Formula & Space group & System & Theory & Remark & Result \\
\hline
Cs$_2$RbYH$_5$F & #107 & - & ML-r2SCAN meta-GGA & - & predicted band gap E$_g$ 3.1 eV \\
strontium orthotitanate(001) surface & #138 & - & ML-r2SCAN meta-GGA & - & IP 4.0 eV \\
Y$_2$O$_3$(110) (Ia$\bar{3}$)/SiC(110) (F$\bar{4}$3m) junction & - & - & ML-r²SCAN+rVV10 & this method failed a lab check & separation work 2.0 J m-2 \\
amorphous Sn56Ga36W8 oxide & - & - & ML-r²SCAN+rVV10 & a learned potential made the glass & Young's modulus (Y) 121 GPa \\
NiRe$_2$O$_4$(SeO$_3$)$_2$ & #2 & - & ML-r²SCAN+U & - & G 33 GPa \\
I4/mmm In(101) on F-43m AlSb(110) & - & - & ML-r²SCAN+rVV10 & this method failed a lab check & separation work 0.7 J m-2 \\
MnMo$_5$(510) surface & #12 & - & ML-r2SCAN meta-GGA & - & specific surface energy 2.8 J m-2 \\
Nb3F8 & P21/c & (011) surface, from the bulk band edges & ML-r²SCAN+rVV10 & - & IP 5.0 eV \\
Td-MoTe$_2$ contact to 1L GaTe & - & - & ML-r²SCAN+rVV10 with HSE06 band edges & this method failed a lab check & n-type Schottky barrier height 1.2 eV \\
Rb$_3$Ba$_2$Li$_3$Zr$_3$TiTe$_{13}$ & #2 & - & ML-r²SCAN+rVV10 & - & electron band mass 1.8 m0 \\
Sr$_2$ZrTe$_2$S$_2$ & #139 & 300 K & ML-r²SCAN+rVV10 & - & isotopically pure lattice thermal conductivity 2.4 W/(m K) \\
Mn$_3$Ga$_3$Pd$_2$ & #65 & - & ML-DFT (PBEsol) & - & electron-phonon resistivity at 300 K 36 μΩ-cm \\
Hf$_2$ZnSi(100) surface & #38 & - & ML-r2SCAN meta-GGA & - & work function Φ 3.9 eV \\
Mg$_2$CuSn & #127 & - & ML-r2SCAN meta-GGA & - & free-carrier plasma frequency 7.2 eV \\
Pb$_7$Bi$_2$S$_{10}$ & #5 & neutral sulfur monovacancy, at the S-rich extreme & ML-r²SCAN+rVV10 & - & formation energy 2.0 eV \\
KCuO$_2$(010) (Cmcm)/BaF$_2$(111) (Fm$\bar{3}$m) junction, lattice match 2 & - & - & ML-r²SCAN+rVV10 & this method failed a lab check & separation work 0.2 J m-2 \\